A fitted model's guesses for real and hypothetical materials (not calculations)

Within ML-r2SCAN meta-GGA, a (02-21)-oriented rhombohedral SrCaGaTaO6 surface (R3) is found to have a γ_surf of 1.38 J/m^2. Within ML-r2SCAN meta-GGA, a (10-10)-oriented hexagonal Ca2Ti8SiN3 surface (P6/mmm) is found to have a γ_surf of 1.53 J/m^2.